Approximate values: calculated results with some random noise added.

For a system consisting of aluminum on the zirconium site next to aluminum on the zirconium site (Al_Zr–Al_Zr) in ordered Hf0.5Zr0.5O2 (Pc, long-range-ordered alloy) (remark: the host may rearrange around Al_Zr–Al_Zr(0)), the approximate r²SCAN trap level Et − Ev (−2/0) is about 0.63 eV.
Approximate r²SCAN puts the trap level Et − Ev (+1/+3) for sulfur on the oxygen site next to beryllium on the gallium site (S_O–Be_Ga) in monoclinic Ga2O3 at 0.3 eV.
The approximate HSE06 prediction for the trap level Et − Ev (0/+1) of Hf on Y's site next to Zr on Y's site in cubic Y2O3 (Ia-3) is about 4.6 eV.
Going by approximate r²SCAN, the trap level Et − Ev (0/+1) for strontium on the hafnium site next to strontium on the hafnium site (Sr_Hf–Sr_Hf) in monoclinic HfO2 (remark: the host may rearrange around Sr_Hf–Sr_Hf(+1); a lower state of Sr_Hf–Sr_Hf(+1) may be missing; the host may rearrange around Sr_Hf–Sr_Hf(0)) should be about 0.2 eV.
When phosphorus on the sulfur site next to chlorine on the sulfur site (P_S–Cl_S) in 2H-MoS2 (P63/mmc) is treated with approximate r²SCAN, the trap level Et − Ev (−1/0) is about 0.8 eV.
Modelling the oxygen self-interstitial next to arsenic on the silicon site (O_i–As_Si) in α-quartz SiO2 with approximate HSE06, one finds that the trap level Et − Ev (0/+1) is about 2.3 eV.
The approximate PBE0 functional places the trap level Et − Ev (+1/+2) for a nitrogen–aluminum divacancy (V_N–V_Al) in wurtzite AlN at about 1.71 eV.
Density functional theory with approximate HSE06 puts the trap level Et − Ev (−2/0) for a missing nitrogen atom next to carbon on the boron site (V_N–C_B) in c-BN (remark: C_B–v_N(-2) can rearrange into a lower defect; the host may rearrange around C_B–v_N(-2); C_B–v_N can rearrange into a lower defect) at 4.4 eV.
Density functional theory with approximate HSE06 puts the trap level Et − Ev (−2/−1) for C on O's site next to Hf on Si's site in α-quartz SiO2 (P3221) (remark: C_O–Hf_Si(-1) has rearranged away from the named sites; C_O–Hf_Si(-2) has rearranged away from the named sites) at about 5.0 eV.
With exchange and correlation described by approximate PBE0, the trap level Et − Ev (+1/+2) for scandium on the magnesium site next to fluorine on the oxygen site (Sc_Mg–F_O) in MgO (Fm-3m) is 6.3 eV.
Checked the approximate r²SCAN trap level Et − Ev (+2/+4) for a vacancy of O next to a vacancy of O in θ-Al2O3 (C2/m) (remark: v_O–v_O(+4) has rearranged away from the named sites; v_O–v_O(+4) may not be converged) and got 1.94 eV.
Applied to tungsten on the hafnium site next to magnesium on the hafnium site (W_Hf–Mg_Hf) in ordered Hf0.5Zr0.5O2 (Pc, long-range-ordered alloy) (remark: the host may rearrange around Mg_Hf–W_Hf(+3); the host may rearrange around Mg_Hf–W_Hf(+2)), approximate HSE06 gives the trap level Et − Ev (+2/+3) as 0.3 eV.
